Task: estimate the ML-r2SCAN meta-GGA result for triclinic Gd2C2O7 in P-1, No. 2 (at a temperature of 300 K).
Answer: wavenumber below which vibrational modes carry 90% of the heat current 166 cm⁻¹

Q: What does ML-r²SCAN+rVV10 give for monoclinic Ca6Se5S in C2/m, No. 12 (at a temperature of 300 K)?
A: The wavenumber below which vibrational modes carry 90% of the heat current is 135 cm⁻¹.

Task: estimate the ML-r2SCAN meta-GGA result for tetragonal RbIO4 in I41/a, No. 88 (at a temperature of 300 K).
Answer: wavenumber below which vibrational modes carry 90% of the heat current 94 cm⁻¹

Q: What does ML-r2SCAN meta-GGA give for rhombohedral ZnCdO2 in R-3m, No. 166 (at a temperature of 300 K)?
A: The wavenumber below which vibrational modes carry 90% of the heat current is 217 cm⁻¹.